Surrogate-model predictions

rutile SnO2 (space group P42/mnm), Mg on Sn's site next to Ti on Sn's site by surrogate HSE06 (remark: shallow levels aren't counted) -> (0/1-) thermodynamic transition level above the valence band edge 1.06 eV
baddeleyite-type hafnium oxide, Lu-Mn pair (Lu_Hf–Mn_Hf) by estimated HSE06 (remark: shallow levels aren't counted) -> (2+/1+) thermodynamic transition level above the valence band edge 0.2 eV
ZrO2 (space group P21/c), Cr migration by the interstitial mechanism, monoclinic, charge 0 by ML-predicted r2SCAN -> migration barrier 2.39 eV
SiGe (space group F-43m), C interstitial migration, ordered zinc-blende, -2 charge state by ML-r2SCAN -> migration barrier 0.77 eV
anatase (titanium dioxide), Ca-Ga pair (Ca_Ti–Ga_Ti) by ML-HSE06 -> complex binding energy (positive = bound) for Fermi energy at the conduction band edge -0.12 eV
cubic yttrium oxide (space group Ia-3), Ca-S pair (Ca_Y–S_O) by ML-estimated HSE06 -> complex binding energy (positive = bound) for Fermi energy at mid-gap 0.29 eV
Ni (space group Fm-3m), O migration by the vacancy mechanism, fcc, on Ni's site, paired with a vacancy of Ni by surrogate r2SCAN -> migration barrier 1.07 eV
β-Ga2O3 (space group C2/m), Cu on Ga's site next to Ge on Ga's site by estimated HSE06 -> complex binding energy (positive = bound) for (Cu_Ga–Ge_Ga)^{1-} from Cu_Ga^{2-} + Ge_Ga^{1+} 0.92 eV
aluminum arsenide (AlAs), W-Cr pair (W_Al–Cr_i) by ML-estimated HSE06 -> complex binding energy (positive = bound) for Fermi energy at the conduction band edge 0.95 eV
corundum (alumina), W-Co pair (W_Al–Co_i) by estimated HSE06 (remark: shallow levels aren't counted) -> (5+/4+) thermodynamic transition level above the valence band edge 1.7 eV
gallium nitride (GaN), Zr-Cu pair (Zr_Ga–Cu_i) by estimated HSE06 -> complex binding energy (positive = bound) for Fermi energy at the valence band edge -0.81 eV
indium phosphide (InP), Ga-In pair (Ga_P–In_i) by ML-HSE06 -> complex binding energy (positive = bound) for Fermi energy at the valence band edge 0.25 eV
silicon carbide (SiC) (space group P6_3mc), Ta interstitial migration, 4H, +1 charge state by ML-predicted r2SCAN -> migration barrier 2.46 eV
silicon (Si), Cu-Si pair (Cu_i–Si_i) by ML-HSE06 -> complex binding energy (positive = bound) for (Cu_i–Si_i)^{0} from Cu_i^{0} + Si_i^{0} 1.43 eV
wurtzite AlN (space group P63mc), Li on Al's site next to interstitial N by estimated HSE06 (remark: shallow levels aren't counted) -> (1+/0) thermodynamic transition level above the valence band edge 1.43 eV
magnesium oxide (MgO), Ga-K pair (Ga_Mg–K_Mg) by estimated HSE06 -> complex binding energy (positive = bound) for (Ga_Mg–K_Mg)^{1+} from Ga_Mg^{1+} + K_Mg^{0} 0.38 eV
cubic boron nitride, As-N pair (As_N–N_i) by estimated HSE06 (remark: shallow levels aren't counted) -> (1+/0) thermodynamic transition level above the valence band edge 2.4 eV
cubic cerium(IV) oxide, Hf-on-Ce substitution paired with a Ge-on-Ce substitution by ML-estimated HSE06 (remark: shallow levels aren't counted) -> (2+/1+) thermodynamic transition level below the conduction band edge 2.96 eV
zinc oxide (ZnO), Al-C pair (Al_Zn–C_i) by ML-estimated HSE06 -> complex binding energy (positive = bound) for neutral pair from neutral constituents 0.07 eV
germanium (Ge), As-K pair (As_Ge–K_i) by ML-predicted HSE06 -> complex binding energy (positive = bound) for Fermi energy at mid-gap -0.27 eV
scandium oxide (Sc2O3) (space group Ia-3), N interstitial migration, bixbyite, -1 charge state by ML-HSE06 -> migration barrier 1.68 eV
α-quartz SiO2 (space group P3221), F on O's site next to S on O's site by ML-predicted HSE06 -> complex binding energy (positive = bound) for Fermi energy at mid-gap 0.59 eV
rhombohedral lanthanum aluminate, Fe-Mg pair (Fe_Al–Mg_Al) by ML-predicted HSE06 -> complex binding energy (positive = bound) for (Fe_Al–Mg_Al)^{1+} from Fe_Al^{2+} + Mg_Al^{1-} 0.45 eV
gallium arsenide (GaAs), S interstitial migration, -2 charge state by surrogate r2SCAN -> migration barrier 1.1 eV